Rough figures, taken from calculations and perturbed at random

| formula | symmetry | system | functional | remark | result |
|---|---|---|---|---|---|
| GeO2 | - | Co on interstitial sites, q = +3, rutile | approximate HSE06 | At the highest saddle the closed shell isn't the lowest electronic state; If the spin changes on the way, to 4 unpaired electrons, the barrier in r2SCAN in the smaller cell could be as low as 1.75 eV; If the spin changes on the way, to 2 unpaired electrons, the barrier in r2SCAN could be as low as 1.59 eV; If the spin changes on the way, to 2 unpaired electrons, the barrier in HSE06 could be as low as 1.46 eV | activation energy for migration (along [1 -1 0]) 2.88 eV |
| zinc-blende ZnSe | - | +2 state of interstitially diffusing Ge | approximate r2SCAN | - | hopping barrier for long-range diffusion (in all three dimensions) 0.43 eV |
| bixbyite Sc2O3 | - | vacancy on the Sc site next to a H atom at an interstitial site | approximate HSE06 | - | binding energy of the pair in charge state 0 1.31 eV |
| SiGe, ordered as zinc blende (the real alloy is random) | - | vacancy on the Si site next to an O interstitial | approximate HSE06 | v_Si–O_i(0) can rearrange into a lower defect | binding energy (positive if they attract) (between neutral defects) 1.26 eV |
| HfZrO4 | Pc | Al on Hf's site next to F on O's site, an ordered alloy | approximate HSE06 | - | transition level above valence band (+1/0) 0.53 eV |
| zinc-blende InP | F-43m | nearest-neighbor pair of Se replacing a P atom and Be at an In site | approximate HSE06 | - | binding energy (positive if they attract) (between neutral defects) 2.05 eV |
| β-Si3N4 | - | P on Si's site next to a vacancy of Si | approximate HSE06 | P_Si–v_Si(-5) may not be converged; P_Si–v_Si can rearrange into a lower defect | -3/-5 level, VBM-referenced 6.25 eV |
| BN | F-43m | complex of substitutional Be on the B sublattice and a vacancy on the N site | approximate HSE06 | v_N can rearrange into a lower defect | binding energy (positive if they attract) (Be_B(-1) + v_N(+1) → Be_B–v_N(0)) 1.4 eV |
| wurtzite AlN | - | nearest-neighbor pair of a vacant N site and Be at an Al site | approximate HSE06 | - | binding energy of the pair in charge state +1 2.46 eV |
| α-Al2O3 | - | Ti_Al-Zn_Al pair | approximate HSE06 | - | binding energy with pair and constituents neutral 3.71 eV |
| rhombohedral LaAlO3 | R-3c | nearest-neighbor pair of F in place of one O atom and Ca at a La site | approximate HSE06 | - | neutral complex dissociation energy 5.44 eV |
| InGaZnO4 | P2/m | vacancy left by a missing In atom directly beside one H atom in an interstitial position, an ordered alloy | approximate HSE06 | v_In–H_i(+2) can rearrange into a lower defect; the host may rearrange around v_In–H_i(+2); the host may rearrange around v_In(0) | charge-conserving binding energy for v_In(0) + H_i(+1) + h⁺ → v_In–H_i(+2) 1.86 eV |